| Compound | Symmetry | System | Method | Remark | Result |
|---|---|---|---|---|---|
| Ti3Re/SiO2 interface | - | - | ML-r2SCAN | a learned potential made the glass | work of separation with slabs frozen at the interface geometry 3.1 J/m² |
| orthorhombic actinium ruthenium tungsten oxide Ac2Ru9WO17 | Pnma | - | ML-r2SCAN | - | G 82 GPa |
| melt-quenched amorphous Sn0.54Zn0.33In0.08Ge0.05O1.63 | - | - | ML-r²SCAN+rVV10 | a learned potential made the glass | density 6.3 g/cm³ |
| orthorhombic rubidium silver vanadium selenide Rb2AgVSe4(001) | Fddd | - | ML-r²SCAN+rVV10 | - | E_vac − E_VBM 4.5 eV |
| tetragonal LaOCl(001)/monoclinic TaON(11-1) heterointerface | - | - | ML-r²SCAN+rVV10 with HSE06 band edges | - | valence band offset (LaOCl relative to TaON) -1.1 eV |
| Nb5Si3 | I4/mcm | (100) surface | ML-r2SCAN | - | work function φ 3.8 eV |
| NaCl-type NdN | - | - | ML-r2SCAN | - | intrinsic resistivity at 300 K 67 μΩ cm |
| Au3In on GaN(000-1) | - | - | ML-r²SCAN with HSE06 band edges | this method failed a lab check | Schottky barrier Φn 2.0 eV |
| tetragonal intermetallic CaIrIn | P4/nmm | - | ML-r²SCAN+rVV10 | - | plasma energy 3.0 eV |
| Ni17Cd12 | I-43m | (100) surface | ML-r2SCAN | - | surface formation energy 1.3 J/m² |
| Rh2In11 | I-43m | Rh and In on each other's sites, charge: 0 | ML-r2SCAN | - | swap energy ΔE_swap for two nearby atoms 1.8 eV |
| Rh2Ge/AlGaAs2(001) stack | - | - | ML-r2SCAN | - | interfacial energy σ 0.7 J/m² |